Approximate values from a learned model for known or invented materials (not simulated directly):

ML-HSE gives zirconium at the scandium position (Zr(Sc)) in C3Sc4 in I-43d (remark: further charges may be stable) an ε(+1/0) − E_v of 0.98 eV.